Approximate values from a learned model for real and hypothetical materials (not calculations)

Compound  Space group  System  Method  Remark  Result
(011)-oriented Li5NI2 surface  No. 71  from the bulk band edges  ML-HSE06  -  E_vac − E_VBM 4.93 eV
amorphous Nb83N17 oxynitride with 21% N  -  -  ML-r2SCAN+rVV10  a learned potential made the glass  modulus of elasticity 91 GPa
glassy 29La2O3·56.8SiO2·14.2TiO2  -  -  ML-r2SCAN+rVV10  a learned potential made the glass  modulus of elasticity 78 GPa
VCoGaN  No. 164  -  ML-r2SCAN  -  E_f -0.53 eV atom⁻¹
In0.5625Ga0.4375As0.875P0.125/In0.3125Al0.6875As0.125P0.875 heterojunction on GaP(001)  -  -  ML-HSE06 + SOC  this method failed a lab check  valence-band offset (In0.5625Ga0.4375As0.875P0.125 minus In0.3125Al0.6875As0.125P0.875) 0.96 eV
amorphous Si66Al23Sc11 oxynitride with 24% N  -  -  an ML model of a learned potential  -  volumetric mass density 2.71 g/cm^3
Rh  -  dilute solid solution of indium  ML-r2SCAN  -  ΔH_sol (elemental solute reference) -0.41 eV
Tb5Sc3Sn2Ir5  No. 63  -  ML-r2SCAN  -  E_f -0.93 eV atom⁻¹
Cr2Pd5Pt5  No. 12  -  ML-r2SCAN  -  intraband plasma frequency 3.33 eV
glassy Ge34Se46S20  -  -  an ML model of a learned potential  -  volumetric mass density 3.59 g/cm^3
AgZn2InSeS3  No. 31  -  ML-HSE06  -  estimated band-gap energy 2.00 eV
amorphous Si52Al31Y17 oxide  -  -  ML-r2SCAN+rVV10  a learned potential made the glass  energy of formation -3.18 eV atom⁻¹
CaPoO3  No. 33  Li_Ca center  ML-DD-RSH-CAM  further charges may be stable  E(0/1-) - E_VBM 1.17 eV
glassy 64In2O3·36P2O5  -  -  ML-r2SCAN  a learned potential made the glass  static dielectric constant 11.3
Li2MnSnSe4  No. 7  at a temperature of 300 K  ML-r2SCAN  -  isotopically pure κ_ph 4.3 W/m-K
(001)-oriented MoSn15Re16Si31Br surface  No. 1  -  ML-r2SCAN  -  surface energy γ 1.12 J m-2
Mg0.5Zn0.5Se/Sn0.125Si0.875 heterojunction on Ge0.96875Sn0.03125(110)  -  -  ML-HSE06 + SOC  this method failed a lab check  valence-band offset (Zn0.5Mg0.5Se minus Si0.875Sn0.125) -1.58 eV
(110)-oriented Ga8Si3GeS3O surface  No. 122  -  ML-r2SCAN  -  E_vac − E_VBM 5.25 eV
InGaSb2 (100) [P-4m2] [zincblende (110)] with a LiGa (111) [Fd-3m] overlayer  -  -  ML-r2SCAN+rVV10  this method failed a lab check  work of interfacial separation 0.91 J m-2
Mg3Bi2O  Cmcm  (130) surface  ML-r2SCAN+rVV10  -  surface energy γ 0.58 J m-2
(112)-oriented VNi5Zn4 surface  No. 123  -  ML-RPBE  -  E_ad of O using RPBE -1.17 eV
KBr (100) [Fm-3m]/GaP (111)A [F-43m] heterojunction, fit 2  -  -  ML-r2SCAN+rVV10 with HSE06 band edges  -  valence-band offset (KBr minus GaP) -2.61 eV
TaAl  Cmcm  -  ML-r2SCAN  -  modulus of rigidity 91 GPa
K5TaO5  No. 12  Nd_K center  ML-r2SCAN with HSE06 band edges  further charges may be stable; 4f levels left out  E(0/1-) - E_VBM 4.00 eV
CaAl2HfO6  No. 15  -  ML-HSE06  -  estimated band-gap energy 6.33 eV
(02-1)-oriented MgInGaTe4 surface  No. 2  -  ML-r2SCAN+rVV10  -  E_vac − E_VBM 5.56 eV
amorphous As63Sb8Se20Te9  -  -  ML-HSE06  a learned potential made the glass  estimated E_g (without band tails) 1.62 eV
RbAu(O3)4  No. 15  -  ML-r2SCAN  -  E_f -0.18 eV atom⁻¹
Ni7Ru3Sn4  No. 12  -  ML-r2SCAN  -  E_f -0.03 eV atom⁻¹
(001)-oriented ZrTiAl2Ge2Te8 surface  No. 10  -  ML-r2SCAN  -  E_vac − E_VBM 4.75 eV
AlN (10-10)/ScIn3 interface  -  -  ML-r2SCAN  -  interfacial energy per unit area (γ_int) 1.48 J m-2
InGaN2 (010) [Pmc21] [wurtzite (10-10)] with a MgGeP2 (110) [I-42d] overlayer  -  -  ML-r2SCAN+rVV10  this method failed a lab check  work of interfacial separation 1.80 J m-2